Output of a DFT surrogate:

ML-HSE06 + SOC gives Si₁₋ₓGeₓ (x = 0.09375)/In₀.₁₈₇₅Al₀.₅₆₂₅Ga₀.₂₅As grown on InP(001) (remark: this method failed a lab check) a conduction-band offset (In₀.₁₈₇₅Al₀.₅₆₂₅Ga₀.₂₅As minus Si₀.₉₀₆₂₅Ge₀.₀₉₃₇₅) of 0.8 eV.
ML-HSE06 + SOC predicts that GaAs0.9375P0.0625/GaAs0.625Sb0.375 on InP(001) (remark: this method failed a lab check) has a conduction-band offset (GaAs₀.₆₂₅Sb₀.₃₇₅ minus GaAs₀.₉₃₇₅P₀.₀₆₂₅) of 0.1 eV.
ML-HSE06 + SOC predicts that In0.375Al0.4375Ga0.1875As/MgS0.5625Te0.4375 on AlP(001) (remark: this method failed a lab check) has a conduction-band offset (MgS₀.₅₆₂₅Te₀.₄₃₇₅ minus In₀.₃₇₅Al₀.₄₃₇₅Ga₀.₁₈₇₅As) of 0.1 eV.
ML-HSE06 + SOC gives Si₁₋ₓGeₓ (x = 0.9375)/Ge grown on Si₀.₅Ge₀.₅(001) (remark: this method failed a lab check) a conduction-band offset (Ge minus Si₀.₀₆₂₅Ge₀.₉₃₇₅) of 0.0 eV.
ML-HSE06 + SOC gives In₀.₄₃₇₅Al₀.₅₆₂₅As₀.₃₇₅Sb₀.₆₂₅/InAs₁₋ₓSbₓ (x = 0.1875) grown on Al₀.₈₁₂₅Ga₀.₁₈₇₅Sb(001) (remark: this method failed a lab check) a conduction-band offset (InAs₀.₈₁₂₅Sb₀.₁₈₇₅ minus In₀.₄₃₇₅Al₀.₅₆₂₅As₀.₃₇₅Sb₀.₆₂₅) of -1.0 eV.
ML-HSE06 + SOC predicts that InₓAl₁₋ₓAs (x = 0.1875)/InₓGa₁₋ₓAs (x = 0.0625) grown on GaAs(001) (remark: this method failed a lab check) has a conduction-band offset (In₀.₀₆₂₅Ga₀.₉₃₇₅As minus In₀.₁₈₇₅Al₀.₈₁₂₅As) of -0.2 eV.
ML-HSE06 + SOC predicts that InₓGa₁₋ₓAs (x = 0.9375)/In₀.₇₅Al₀.₂₅As₀.₂₅P₀.₇₅ grown on In₀.₈₇₅Ga₀.₁₂₅As(001) (remark: this method failed a lab check) has a conduction-band offset (In₀.₇₅Al₀.₂₅As₀.₂₅P₀.₇₅ minus In₀.₉₃₇₅Ga₀.₀₆₂₅As) of 0.7 eV.
ML-HSE06 + SOC gives InₓAl₁₋ₓAs (x = 0.625)/InₓAl₁₋ₓP (x = 0.875) grown on InP(110) (remark: this method failed a lab check) a conduction-band offset (In₀.₈₇₅Al₀.₁₂₅P minus In₀.₆₂₅Al₀.₃₇₅As) of 0.0 eV.
ML-HSE06 + SOC predicts that InₓGa₁₋ₓP (x = 0.4375)/AlₓGa₁₋ₓAs (x = 0.5) grown on Ge(110) (remark: this method failed a lab check) has a conduction-band offset (Al₀.₅Ga₀.₅As minus In₀.₄₃₇₅Ga₀.₅₆₂₅P) of 0.2 eV.
ML-HSE06 + SOC predicts that AlSb/AlₓGa₁₋ₓSb (x = 0.625) grown on InAs(110) (remark: this method failed a lab check) has a conduction-band offset (Al₀.₆₂₅Ga₀.₃₇₅Sb minus AlSb) of 0.0 eV.
ML-HSE06 + SOC gives Ge/In₀.₁₈₇₅Ga₀.₈₁₂₅As₀.₁₈₇₅P₀.₈₁₂₅ grown on GaAs(001) (remark: this method failed a lab check) a conduction-band offset (In₀.₁₈₇₅Ga₀.₈₁₂₅As₀.₁₈₇₅P₀.₈₁₂₅ minus Ge) of 0.2 eV.
ML-HSE06 + SOC gives AlAs₁₋ₓPₓ (x = 0.1875)/AlₓGa₁₋ₓP (x = 0.3125) grown on GaAs(110) (remark: this method failed a lab check) a conduction-band offset (Al₀.₃₁₂₅Ga₀.₆₈₇₅P minus AlAs₀.₈₁₂₅P₀.₁₈₇₅) of 0.1 eV.
ML-HSE06 + SOC predicts that Si₁₋ₓGeₓ (x = 0.75)/Si₁₋ₓGeₓ (x = 0.96875) grown on Si₀.₅Ge₀.₅(001) (remark: this method failed a lab check) has a conduction-band offset (Si₀.₀₃₁₂₅Ge₀.₉₆₈₇₅ minus Si₀.₂₅Ge₀.₇₅) of 0.1 eV.
ML-HSE06 + SOC predicts that InₓGa₁₋ₓAs (x = 0.375)/Al₀.₂₅Ga₀.₇₅As₀.₅₆₂₅P₀.₄₃₇₅ grown on GaP(001) (remark: this method failed a lab check) has a conduction-band offset (Al₀.₂₅Ga₀.₇₅As₀.₅₆₂₅P₀.₄₃₇₅ minus In₀.₃₇₅Ga₀.₆₂₅As) of 0.4 eV.
ML-HSE06 + SOC predicts that Al₀.₃₁₂₅Ga₀.₆₈₇₅As₀.₇₅Sb₀.₂₅/InₓAl₁₋ₓP (x = 0.5625) grown on GaSb(001) (remark: this method failed a lab check) has a conduction-band offset (In₀.₅₆₂₅Al₀.₄₃₇₅P minus Al₀.₃₁₂₅Ga₀.₆₈₇₅As₀.₇₅Sb₀.₂₅) of 0.2 eV.
ML-HSE06 + SOC gives ZnₓMg₁₋ₓS (x = 0.0625)/Si grown on Ge(110) (remark: this method failed a lab check) a conduction-band offset (Si minus Zn₀.₀₆₂₅Mg₀.₉₃₇₅S) of -0.6 eV.
ML-HSE06 + SOC gives MgS₁₋ₓSeₓ (x = 0.625)/InₓAl₁₋ₓP (x = 0.375) grown on In₀.₅₆₂₅Al₀.₄₃₇₅As(001) (remark: this method failed a lab check) a conduction-band offset (In₀.₃₇₅Al₀.₆₂₅P minus MgS₀.₃₇₅Se₀.₆₂₅) of -0.5 eV.
ML-HSE06 + SOC gives In₀.₁₈₇₅Al₀.₆₂₅Ga₀.₁₈₇₅As₀.₂₅Sb₀.₇₅/In₀.₆₂₅Al₀.₁₂₅Ga₀.₂₅As grown on In₀.₆₂₅Ga₀.₃₇₅As(001) (remark: this method failed a lab check) a conduction-band offset (In₀.₆₂₅Al₀.₁₂₅Ga₀.₂₅As minus In₀.₁₈₇₅Al₀.₆₂₅Ga₀.₁₈₇₅As₀.₂₅Sb₀.₇₅) of -1.0 eV.
ML-HSE06 + SOC gives InAs₁₋ₓSbₓ (x = 0.25)/Al₀.₈₁₂₅Ga₀.₁₈₇₅As₀.₃₁₂₅Sb₀.₆₈₇₅ grown on GaSb(001) (remark: this method failed a lab check) a conduction-band offset (Al₀.₈₁₂₅Ga₀.₁₈₇₅As₀.₃₁₂₅Sb₀.₆₈₇₅ minus InAs₀.₇₅Sb₀.₂₅) of 1.2 eV.
ML-HSE06 + SOC gives AlAs₁₋ₓPₓ (x = 0.8125)/AlAs₁₋ₓPₓ (x = 0.375) grown on In₀.₃₇₅Al₀.₆₂₅As(001) (remark: this method failed a lab check) a conduction-band offset (AlAs₀.₆₂₅P₀.₃₇₅ minus AlAs₀.₁₈₇₅P₀.₈₁₂₅) of 0.2 eV.
ML-HSE06 + SOC predicts that Al₀.₄₃₇₅Ga₀.₅₆₂₅P₀.₆₈₇₅Sb₀.₃₁₂₅/InₓGa₁₋ₓAs (x = 0.4375) grown on InP(001) (remark: this method failed a lab check) has a conduction-band offset (In₀.₄₃₇₅Ga₀.₅₆₂₅As minus Al₀.₄₃₇₅Ga₀.₅₆₂₅P₀.₆₈₇₅Sb₀.₃₁₂₅) of -0.6 eV.
ML-HSE06 + SOC gives GaAs0.5Sb0.5/In0.75Al0.25As on In0.25Ga0.75As(001) (remark: this method failed a lab check) a conduction-band offset (In₀.₇₅Al₀.₂₅As minus GaAs₀.₅Sb₀.₅) of -0.4 eV.
ML-HSE06 + SOC predicts that In₀.₂₅Ga₀.₇₅As₀.₁₈₇₅Sb₀.₈₁₂₅/AlAs₁₋ₓSbₓ (x = 0.6875) grown on In₀.₇₅Ga₀.₂₅As(001) (remark: this method failed a lab check) has a conduction-band offset (AlAs₀.₃₁₂₅Sb₀.₆₈₇₅ minus In₀.₂₅Ga₀.₇₅As₀.₁₈₇₅Sb₀.₈₁₂₅) of 0.4 eV.
ML-HSE06 + SOC gives In0.5Ga0.5As0.4375Sb0.5625/In0.5Al0.5As0.625Sb0.375 on Ge(110) (remark: this method failed a lab check) a conduction-band offset (In₀.₅Al₀.₅As₀.₆₂₅Sb₀.₃₇₅ minus In₀.₅Ga₀.₅As₀.₄₃₇₅Sb₀.₅₆₂₅) of 0.2 eV.
ML-HSE06 + SOC predicts that MgₓZn₁₋ₓO (x = 0.25)/AlₓGa₁₋ₓN (x = 0.9375) grown on GaN(0001) (remark: this method failed a lab check) has a conduction-band offset (Al₀.₉₃₇₅Ga₀.₀₆₂₅N minus Mg₀.₂₅Zn₀.₇₅O) of 1.3 eV.
ML-HSE06 + SOC predicts that MgSe/InₓAl₁₋ₓAs (x = 0.3125) grown on MgSe(110) (remark: this method failed a lab check) has a conduction-band offset (In₀.₃₁₂₅Al₀.₆₈₇₅As minus MgSe) of -0.2 eV.
ML-HSE06 + SOC gives In₀.₃₁₂₅Ga₀.₆₈₇₅As₀.₇₅Sb₀.₂₅/InAs₁₋ₓPₓ (x = 0.5) grown on GaAs(110) (remark: this method failed a lab check) a conduction-band offset (InAs₀.₅P₀.₅ minus In₀.₃₁₂₅Ga₀.₆₈₇₅As₀.₇₅Sb₀.₂₅) of -0.2 eV.
ML-HSE06 + SOC gives InAs₁₋ₓPₓ (x = 0.625)/In₀.₀₆₂₅Al₀.₁₈₇₅Ga₀.₇₅P grown on InP(001) (remark: this method failed a lab check) a conduction-band offset (In₀.₀₆₂₅Al₀.₁₈₇₅Ga₀.₇₅P minus InAs₀.₃₇₅P₀.₆₂₅) of 0.3 eV.
ML-HSE06 + SOC gives InAs/MgS₁₋ₓTeₓ (x = 0.125) grown on GaSb(001) (remark: this method failed a lab check) a conduction-band offset (MgS₀.₈₇₅Te₀.₁₂₅ minus InAs) of 1.5 eV.
ML-HSE06 + SOC predicts that In0.4375Al0.5625As/In0.5625Al0.1875Ga0.25As0.8125P0.1875 on GaAs(110) (remark: this method failed a lab check) has a conduction-band offset (In₀.₅₆₂₅Al₀.₁₈₇₅Ga₀.₂₅As₀.₈₁₂₅P₀.₁₈₇₅ minus In₀.₄₃₇₅Al₀.₅₆₂₅As) of -0.2 eV.
ML-HSE06 + SOC gives InₓGa₁₋ₓAs (x = 0.875)/In₀.₆₈₇₅Al₀.₁₂₅Ga₀.₁₈₇₅As₀.₆₈₇₅Sb₀.₃₁₂₅ grown on AlSb(110) (remark: this method failed a lab check) a conduction-band offset (In₀.₆₈₇₅Al₀.₁₂₅Ga₀.₁₈₇₅As₀.₆₈₇₅Sb₀.₃₁₂₅ minus In₀.₈₇₅Ga₀.₁₂₅As) of 0.3 eV.
ML-HSE06 + SOC gives InAs/GaAs₁₋ₓPₓ (x = 0.1875) grown on AlP(001) (remark: this method failed a lab check) a conduction-band offset (GaAs₀.₈₁₂₅P₀.₁₈₇₅ minus InAs) of 0.9 eV.